Crystal & Space group & Functional & Formation energy [eV/atom] \\
\hline
Y2RhSn7 & I41md & ML-DFT (r2SCAN) & -0.41 \\